Machine-learning estimates, not calculations

Within estimated r²SCAN+rVV10, P2$_1$/c barium orthotitanate (010) covered by I4$_1$/amd calcium chromate (110) is found to have a work of separation (WoS) of 1 J/m2. R-3m aluminum carbide (0001) covered by C2/m Nb$_2$Se(001) was studied in estimated r²SCAN+rVV10 (remark: this method failed a lab check: work of separation), where its work of separation (WoS) equals 0.8 J/m2. I4/m Ti$_5$Te$_4$(100) covered by Pm-3m VTc(110) was studied in estimated r²SCAN+rVV10, where its work of separation (WoS) equals 1.6 J/m2. Within estimated r²SCAN+rVV10, Pm-3m TmAu(111) on R-3m Bi2Te3(0001) (remark: this method failed a lab check: work of separation) is found to have a work of separation (WoS) of 1.8 J/m2. I4/mmm In(101) on Fm-3m KI(110) was studied in estimated r²SCAN+rVV10 (remark: this method failed a lab check: work of separation), where its work of separation (WoS) equals 0.3 J/m2. Within estimated r²SCAN+rVV10, P-6m2 gallium selenide (0001) covered by I4/mmm NbPd$_3$(001) (remark: this method failed a lab check: work of separation) is found to have a work of separation (WoS) of 1 J/m2. Imm2 copper germanium telluride (121) covered by Im-3m vanadium(110) was studied in estimated r²SCAN+rVV10, where its work of separation (WoS) equals 2.8 J/m2. Within estimated r²SCAN+rVV10, P6422 TaSi2(0001) on Pm-3m Cu3Au(111) is found to have a work of separation (WoS) of 3.4 J/m2. Within estimated r²SCAN+rVV10, Fm-3m Co2MnSi(110) on Cmm2 V2MoO8(010) (remark: this method failed a lab check: work of separation) is found to have a work of separation (WoS) of 2 J/m2. Pm-3m NbIr$_3$(110) covered by Fm-3m tantalum nitride (100) was studied in estimated r²SCAN+rVV10, where its work of separation (WoS) equals 4.2 J/m2. a platinum(111)/platinum silicide (210) stack was studied in estimated r²SCAN+rVV10 (remark: this method has passed no lab check, and failed one on pairs that react), where its interfacial cleavage energy equals 3.5 J/m2. Within estimated r²SCAN+rVV10, P63/mmc Ti3Al(10-10) on I4/mmm NbGa3(101) is found to have a work of separation (WoS) of 3.9 J/m2. Within estimated r²SCAN+rVV10, P4/mbm rubidium tetrafluoroaluminate (100) covered by Fddd titanium digermanide (111) (remark: this method failed a lab check: work of separation) is found to have a work of separation (WoS) of 0.3 J/m2. R-3m HgIn(01-12) on P-3m1 SrMg2Bi2(10-11) was studied in estimated r²SCAN+rVV10 (remark: this method failed a lab check: work of separation), where its work of separation (WoS) equals 0.7 J/m2. Within estimated r²SCAN+rVV10, P-62m calcium monophosphide (10-10) covered by Fd-3m silicon(100) is found to have a work of separation (WoS) of 1.9 J/m2. Pm-3m LaMg(111) covered by I4/mcm pentamolybdenum trisilicide (110) was studied in estimated r²SCAN+rVV10, where its work of separation (WoS) equals 2.7 J/m2. Within estimated r²SCAN+rVV10, Pm-3m HoRh(110) on P6422 TaSi2(0001) is found to have a work of separation (WoS) of 3.5 J/m2. I4/mmm bismuth oxyselenide (101) covered by R-3m PtCoO$_2$(0001) was studied in estimated r²SCAN+rVV10 (remark: this method failed a lab check: work of separation), where its work of separation (WoS) equals 2.8 J/m2. Within estimated r²SCAN+rVV10, Fm-3m Al(111) on Fm-3m RbH(110) (remark: this method failed a lab check: work of separation) is found to have a work of separation (WoS) of 0.6 J/m2. Within estimated r²SCAN+rVV10, P-3m1 magnesium antimonide (0001) covered by P6$_4$22 tantalum disilicide (0001) (remark: this method failed a lab check: work of separation) is found to have a work of separation (WoS) of 1.9 J/m2. Within estimated r²SCAN+rVV10, Pnnm calcium bromide (110) covered by Pm-3m LaCd(110) (remark: this method failed a lab check: work of separation) is found to have a work of separation (WoS) of 0.5 J/m2. Pnnm NiSb2(010) on P4/mbm Mo3B2(110) was studied in estimated r²SCAN+rVV10, where its work of separation (WoS) equals 2.9 J/m2. Within estimated r²SCAN+rVV10, P-31c Ti$_6$O(10-10) covered by Pnma titanium monosilicide (210) is found to have a work of separation (WoS) of 3.6 J/m2. Fm-3m K2Te(111) on C2/m NiPS3(001) was studied in estimated r²SCAN+rVV10, where its work of separation (WoS) equals 0.3 J/m2.